Machine-learning estimates, not calculations

At the ML-r2SCAN+rVV10 level, Er₂O₂Se(0001) [P3̄m1] deposited on ZrO₂(101) [P4₂/nmc] shows a work per unit area to separate the interface into two free surfaces of 2.32 J m⁻².
According to ML-r2SCAN+rVV10, LiPd(101̄0) [P6̄m2] deposited on Co₂MnSi(110) [Fm3̄m] has a work per unit area to separate the interface into two free surfaces of 3.77 J m⁻².
At the ML-r2SCAN+rVV10 level, NbO(100) [Pm3̄m] deposited on LaPb₃(100) [Pm3̄m] shows a work per unit area to separate the interface into two free surfaces of 2.13 J m⁻².
According to ML-r2SCAN+rVV10, Ba₃P₁₄(010) [P2₁/c] deposited on KBr(100) [Fm3̄m] has a work per unit area to separate the interface into two free surfaces of 0.2 J m⁻².
According to ML-r2SCAN+rVV10, Mo₅Si₃(110) [I4/mcm] deposited on NbIr(101) [P4/mmm] has a work per unit area to separate the interface into two free surfaces of 4.45 J m⁻².
According to ML-r2SCAN+rVV10, RuAs₂(010) [Pnnm] deposited on K₃Sb(0001) [P6₃/mmc] has a work per unit area to separate the interface into two free surfaces of 0.69 J m⁻².
At the ML-r2SCAN+rVV10 level, Nb(110) [Im3̄m] deposited on TiS₂(0001) [P3̄m1] (remark: this method failed a lab check: work of separation) shows a work per unit area to separate the interface into two free surfaces of 3.14 J m⁻².
At the ML-r2SCAN+rVV10 level, P63/mmc Mg(10-10) on Pnnm CaCl2(010) (remark: this method failed a lab check: work of separation) shows a work per unit area to separate the interface into two free surfaces of 0.26 J m⁻².
According to ML-r2SCAN+rVV10, TbZn(110) [Pm3̄m] deposited on CuAl₂(110) [I4/mcm] has a work per unit area to separate the interface into two free surfaces of 2.28 J m⁻².
According to ML-r2SCAN+rVV10, FeAl₃Si₂(001) [Pbcn] deposited on TbAs(100) [Fm3̄m] has a work per unit area to separate the interface into two free surfaces of 1.93 J m⁻².
According to ML-r2SCAN+rVV10, Ir₃Ge₇(100) [Im3̄m] deposited on OsP₂(101) [Pnnm] (remark: this method failed a lab check: work of separation) has a work per unit area to separate the interface into two free surfaces of 2.57 J m⁻².
At the ML-r2SCAN+rVV10 level, Zr(101̄1) [P6₃/mmc] deposited on PbBr₂(001) [Pnma] (remark: this method failed a lab check: work of separation) shows a work per unit area to separate the interface into two free surfaces of 2.15 J m⁻².